Within ML-r²SCAN, a neutral V_As center in tetragonal Sn2MnCuAs2S2 [P-4m2, #115] (As-rich) is found to have a formation energy E_f of 0.9 eV.
orthorhombic LaAcTc2O10 [Fddd, #70] was studied in ML-r²SCAN, where its mh* equals 6 m₀.
Within ML-r²SCAN, monoclinic GeNbO [C2, #5] is found to have a ρ(300 K) of 46 micro-ohm cm.
Within ML-r²SCAN, amorphous nickel-boron (67 at.% Ni and 33 at.% B) (remark: a learned potential made the glass) is found to have a mass density of 8.0 g/cm³.
orthorhombic Ba3Sr(O2)4 [Cmmm, #65] was studied in ML-HSE06, where its estimated VBM–CBM gap equals 3.9 eV.
amorphous Ge48S27Te25 was studied in ML-r2SCAN+rVV10 (remark: a learned potential made the glass), where its mass density equals 4.6 g/cm³.
cubic Sr2AgWO6 [Fm-3m, #225] was studied in ML-r²SCAN, where its estimated VBM–CBM gap equals 0.0 eV.
Within ML-r²SCAN, tetragonal LaMg8Zr2GeAu [I4mm, #107] is found to have an intraband plasma frequency of 3.0 eV.
triclinic Na2BiAlTe4 [P-1, #2] was studied in ML-r2SCAN+rVV10, where its me* equals 0.4 m₀.
The (021) surface of LaSb3O9 [Cmcm] (from the bulk band edges) was studied in ML-r²SCAN, where its ionisation energy equals 7.4 eV.
Within ML-r²SCAN, a neutral Mn vacancy in MgMn5Se6 [P-4m2] (Mn-rich) is found to have a formation energy E_f of 3.3 eV.
The (010) surface of Ti(TeO3)2 [P21/c] was studied in ML-r2SCAN+rVV10, where its E_surf equals 0.7 J m⁻².